Machine-learning estimates, not calculations

Compound, Space group, System, Functional, Remark, Result
HfO2, Pca21, Ni on Hf's site next to interstitial Co, ML-estimated HSE06, -, binding energy (positive if they attract) (Ni_Hf(-3) + Co_i(-2) → Ni_Hf–Co_i(-5)) 0.51 eV
h-BN, P6₃/mmc, defect pair of W substituting for B and Hf substituting for B, ML-HSE06, shallow levels aren't counted, transition level above valence band (+4/+3) 0.25 eV
InGaZnO₄, P2/m, "defect pair of a vacancy on the O sublattice and Na substituting for Zn, long-range-ordered alloy", estimated HSE06, -, binding energy (positive if they attract) (Na_Zn(-1) + v_O(0) → Na_Zn–v_O(-1)) 0.21 eV
ZnSe, -, "migration of the La_Zn–V_Zn pair, q = -1", ML-estimated r2SCAN, -, migration barrier 1.84 eV
zinc-blende CdTe, F-43m, B on Cd's site next to F on Te's site, surrogate HSE06, shallow levels aren't counted, transition level above valence band (0/-2) 1.5 eV
monoclinic ZrO2, P21/c, As on O's site next to Ti on Zr's site, ML-HSE06, -, binding energy (positive if they attract) (As_O(+3) + Ti_Zr(0) → As_O–Ti_Zr(+3)) 1.37 eV
YF₃, Pnma, "migration of the N_F–V_F pair, orthorhombic, q = -1", surrogate HSE06, -, migration barrier 0.87 eV
diamond (C), -, defect pair of an interstitial Cu atom and a substitutional Cl dopant, ML-HSE06, -, binding energy (positive if they attract) (Fermi level at mid-gap) 1.96 eV
anatase TiO2, I41/amd, O on Ti's site next to P on O's site, ML-HSE06, -, binding energy (positive if they attract) (O_Ti(0) + P_O(+7) → O_Ti–P_O(+7)) 2.36 eV
HfZrO₄, Pc, "defect pair of an interstitial Cu atom and Mg substituting for Zr, long-range-ordered alloy", ML-HSE06, -, binding energy (positive if they attract) (between neutral defects) 6.66 eV
alpha-Al₂O₃, R3̄c, defect pair of Y substituting for Al and As substituting for O, ML-HSE06, -, binding energy (positive if they attract) (As_O(-1) + Y_Al(0) → As_O–Y_Al(-1)) 0.15 eV
3C-SiC, F-43m, Be on C's site next to Cd on C's site, ML-predicted HSE06, shallow levels aren't counted, transition level above valence band (+2/+1) 0.19 eV
cubic Y₂O₃, Ia3̄, defect pair of Zn substituting for Y and Zn substituting for Y, ML-estimated HSE06, -, binding energy (positive if they attract) (Zn_Y(-1) + Zn_Y(-1) → Zn_Y–Zn_Y(-2)) 0.08 eV
Sc2O3, Ia-3, "Co migration by the interstitial mechanism, bixbyite, charge 0", estimated r2SCAN, -, migration barrier 0.79 eV
ZnS, F-43m, "N migration by the interstitial mechanism, zinc-blende, charge 0", ML-estimated HSE06, -, migration barrier 1.63 eV
ZnO, -, "migration of the Re_Zn–V_Zn pair, q = -2", ML-r2SCAN, -, migration barrier 1.46 eV